Machine-learning estimates, not calculations

Calculations on the Ca₂GeO₄ (010)/CuBSe₂ (101) interface with ML-r²SCAN+rVV10 yield a work of separation of 1.2 J/m². With ML-r²SCAN+rVV10, we obtain for the ZnWO₄ (110)/SrWO₄ (101) interface a work of separation of 0.66 J/m². Calculations on the NbGe₂ (101̄1)/tetragonal MoO₂ (100) interface with ML-r²SCAN+rVV10 yield a work of separation of 1.4 J/m². With ML-r²SCAN+rVV10, we obtain for Fm-3m Ca(110) on P4/mmm TiAl(110) a work of separation of 1.45 J/m². Calculations on P-6m2 NbN(10-11) on P-62m SrP(10-10) with ML-r²SCAN+rVV10 (remark: this method failed a lab check: work of separation) yield a work of separation of 2.4 J/m². Calculations on the ZrNi₃ (0001)/Rh (100) interface with ML-r²SCAN+rVV10 yield a work of separation of 4.92 J/m². With ML-r²SCAN+rVV10, we obtain for the Ti₂GaN (0001)/ZnSe (110) interface (remark: this method failed a lab check: work of separation) a work of separation of 2.66 J/m². Calculations on Nb (110) on YTaO₄ (010) with ML-r²SCAN+rVV10 (remark: this method failed a lab check: a work of adhesion's change between two substrates) yield a work of separation of 1.53 J/m². With ML-r²SCAN+rVV10, we obtain for the Co₂FeSi (110)/perovskite CaSnO₃ (001) interface (remark: this method failed a lab check: work of separation) a work of separation of 2.33 J/m². With ML-r²SCAN+rVV10, we obtain for the HfRu (110)/ZrGeTe₄ (010) interface (remark: this method failed a lab check: work of separation) a work of separation of 1.83 J/m². Calculations on the Ni₃S₂ (101̄1)/NiCl₂ (0001) interface with ML-r²SCAN+rVV10 (remark: this method failed a lab check: work of separation) yield a work of separation of 0.32 J/m². With ML-r²SCAN+rVV10, we obtain for the FeCo (110)/NbTe₂ (201̄) interface a work of separation of 1.53 J/m². With ML-r²SCAN+rVV10, we obtain for CuAu (101) on rutile-type SiO₂ (100) (remark: this method failed a lab check: a work of adhesion's change between two substrates) a work of separation of 0.44 J/m². Calculations on Pm-3m LuMg(100) on Fm-3m KBr(100) with ML-r²SCAN+rVV10 (remark: this method failed a lab check: work of separation) yield a work of separation of 0.35 J/m². Calculations on the TiB₂ (101̄2)/RbCaF₃ (110) interface with ML-r²SCAN+rVV10 (remark: this method failed a lab check: work of separation) yield a work of separation of 1.32 J/m². Calculations on the ScAl₃ (111)/V₂B₃ (010) interface with ML-r²SCAN+rVV10 yield a work of separation of 3.8 J/m². With ML-r²SCAN+rVV10, we obtain for the ZrRh₃ (110)/KHoS₂ (101̄4) interface (remark: this method failed a lab check: work of separation) a work of separation of 1.86 J/m². With ML-r²SCAN+rVV10, we obtain for the LiCoO₂ (0001)/Rb₂O (111) interface a work of separation of 1.11 J/m². Calculations on I4/m Ti5Se4(110) on P43212 Y2Ge2O7(001) with ML-r²SCAN+rVV10 (remark: this method failed a lab check: work of separation) yield a work of separation of 1.05 J/m². Calculations on the Cu₃Au (100)/V₂C (110) interface with ML-r²SCAN+rVV10 yield a work of separation of 4.07 J/m². Calculations on the CuSe₂ (010)/NbAs (001) interface with ML-r²SCAN+rVV10 yield a work of separation of 2.73 J/m². With ML-r²SCAN+rVV10, we obtain for R-3m NaHF2(01-12) on P42/mbc SeO2(100) a work of separation of 0.36 J/m². With ML-r²SCAN+rVV10, we obtain for P-3m1 CaMg2Sb2(10-11) on P-3m1 SrMg2Sb2(10-11) a work of separation of 1.1 J/m². Calculations on the V₃B₂ (100)/Co₂MnGa (110) interface with ML-r²SCAN+rVV10 yield a work of separation of 4.94 J/m².